{"formula": "non-crystalline Ge0.49Se0.32As0.19", "xc": "ML-r2SCAN with HSE06's shift", "remark": "a learned potential made the glass; this method failed a lab check", "estimated Tauc bandgap Eg [eV]": 0.62}
{"formula": "non-crystalline Se0.62Ge0.29Te0.09", "xc": "ML-r2SCAN with HSE06's shift", "remark": "a learned potential made the glass; this method failed a lab check", "estimated Tauc bandgap Eg [eV]": 1.42}
{"formula": "amorphous Hf78Sc14Ni8 oxide", "xc": "ML-r2SCAN with HSE06's shift", "remark": "a learned potential made the glass; this method failed a lab check", "estimated Tauc bandgap Eg [eV]": 5.02}
{"formula": "non-crystalline Nb0.78Ti0.12Hf0.1Ox", "xc": "ML-r2SCAN with HSE06's shift", "remark": "a learned potential made the glass; this method failed a lab check", "estimated Tauc bandgap Eg [eV]": 4.16}
{"formula": "amorphous Hf87Pa13 oxide", "xc": "ML-r2SCAN with HSE06's shift", "remark": "a learned potential made the glass; this method failed a lab check", "estimated Tauc bandgap Eg [eV]": 4.70}
{"formula": "amorphous In7Sb3Te70Se20", "xc": "ML-r2SCAN with HSE06's shift", "remark": "a learned potential made the glass; this method failed a lab check", "estimated Tauc bandgap Eg [eV]": 0.61}
{"formula": "amorphous Pb33Te67", "xc": "ML-r2SCAN with HSE06's shift", "remark": "a learned potential made the glass; this method failed a lab check", "estimated Tauc bandgap Eg [eV]": 0.76}
{"formula": "non-crystalline Se0.84Te0.16", "xc": "ML-r2SCAN with HSE06's shift", "remark": "a learned potential made the glass; this method failed a lab check", "estimated Tauc bandgap Eg [eV]": 1.14}
{"formula": "non-crystalline Se0.54S0.38Ge0.08", "xc": "ML-r2SCAN with HSE06's shift", "remark": "a learned potential made the glass; this method failed a lab check", "estimated Tauc bandgap Eg [eV]": 1.82}
{"formula": "amorphous Si72Lu15P13 oxide", "xc": "ML-r2SCAN with HSE06's shift", "remark": "a learned potential made the glass; this method failed a lab check", "estimated Tauc bandgap Eg [eV]": 6.89}
{"formula": "non-crystalline Lu0.54Si0.33Mg0.13O1.6", "xc": "ML-r2SCAN with HSE06's shift", "remark": "a learned potential made the glass; this method failed a lab check", "estimated Tauc bandgap Eg [eV]": 5.74}
{"formula": "non-crystalline Ta0.54Bi0.36Si0.1O2.09", "xc": "ML-r2SCAN with HSE06's shift", "remark": "a learned potential made the glass; this method failed a lab check", "estimated Tauc bandgap Eg [eV]": 4.24}
{"formula": "non-crystalline tantalum niobium phosphorus oxynitride (Ta0.68Nb0.25P0.07ON)", "xc": "ML-r2SCAN with HSE06's shift", "remark": "a learned potential made the glass; this method failed a lab check", "estimated Tauc bandgap Eg [eV]": 3.11}
{"formula": "non-crystalline S0.49Si0.28Se0.12Ag0.11", "xc": "ML-r2SCAN with HSE06's shift", "remark": "a learned potential made the glass; this method failed a lab check", "estimated Tauc bandgap Eg [eV]": 2.68}
{"formula": "amorphous Co49Ir35Bi16 oxide", "xc": "ML-r2SCAN with HSE06's shift", "remark": "a learned potential made the glass; this method failed a lab check", "estimated Tauc bandgap Eg [eV]": 3.46}
{"formula": "non-crystalline Y0.87Mg0.13Ox", "xc": "ML-r2SCAN with HSE06's shift", "remark": "a learned potential made the glass; this method failed a lab check", "estimated Tauc bandgap Eg [eV]": 5.15}